# Approximate values from a learned model (not calculations)

Within ML-HSE, ZnInGa2As3S (#160) is found to have a formation energy of -0.51 eV/atom.

Within ML-r²SCAN, SrRb2ZnGa2 (P-3m1) is found to have a formation energy of -0.16 eV/atom.

Ti2NbAl5 (#139) was studied in ML-r²SCAN, where its formation energy equals -0.44 eV/atom.

C5H9CuNbO5 (#2) was studied in ML-r2SCAN+rVV10, where its formation energy equals -0.74 eV/atom.

CsCaUCl6 (#194) was studied in ML-r2SCAN+U, where its formation energy equals -2.44 eV/atom.

Na2AlSn (#11) was studied in ML-r²SCAN, where its formation energy equals -0.15 eV/atom.

RuBr2Cl2 (#65) was studied in ML-r2SCAN+rVV10, where its formation energy equals -0.57 eV/atom.

Within ML-r²SCAN, Ir2AgZn (#123) is found to have a formation energy of 0.07 eV/atom.